ML estimates for possibly hypothetical materials (not simulated directly):

a-Te<sub>51</sub>Se<sub>32</sub>Ge<sub>17</sub>; ML-r2SCAN+rVV10 (remark: a learned potential made the glass); Young's modulus: 16.9 GPa